Formula, Theory, GB segregation free energy [eV]
iodine in iridium at 450 K, ML-r2SCAN, -1.83